Approximate values: calculated results with some random noise added.

Approximate r2SCAN meta-GGA puts the three-dimensional diffusion barrier (upper limit) for interstitial carbon diffusion in monoclinic O₂Zr (q = +4) at 3.20 eV.
Here the three-dimensional diffusion barrier (upper limit) for interstitial lanthanum diffusion in ordered zinc-blende As₂GaIn (q = +3) is given by approximate r2SCAN meta-GGA as 1.02 eV.
Approximate r2SCAN meta-GGA puts the activation barrier for migration along the (0 0 1) plane (upper bound) for In migration by the vacancy mechanism in Ga2O3 (C2/m, β-phase, on Ga's site, paired with a vacancy of Ga, charge -3) (remark: The r2SCAN search in the smaller supercell gave a path whose top lies 0.4 eV above this path's highest saddle in that same cell) at 2.3 eV.
[approximate r2SCAN meta-GGA] The three-dimensional diffusion barrier (upper limit) for Vac_Ta-mediated Ge_Ta diffusion in WC-type NTa is 4.2 eV.
For the three-dimensional diffusion barrier (upper limit) of interstitial antimony diffusion in ordered zinc-blende GeSi (q = -1), approximate r2SCAN meta-GGA yields 0.71 eV.
Applied to Vac_O-mediated C_O diffusion in rutile O₂Sn (q = 0, unpaired electrons: 2) (remark: At the lowest form or the saddle a carrier is only weakly bound, and spreads over much of the supercell), approximate r2SCAN meta-GGA gives the three-dimensional diffusion barrier (upper limit) as about 2.68 eV.
For interstitial gallium diffusion in rhombohedral LiO₃Ta (q = +3), the three-dimensional diffusion barrier (upper limit) at the approximate r2SCAN meta-GGA level of theory is about 2.21 eV.
Modelling Vac_Al-mediated Si_Al diffusion in AlN (q = -2) with approximate r2SCAN meta-GGA, one finds that the three-dimensional diffusion barrier (upper limit) is 3.46 eV.
